Approximate values from a learned model for materials that may not exist.

Hf₅C₂ in P3 by ML-DFT-r2SCAN → rms Fermi velocity 2.11 ×10⁵ m/s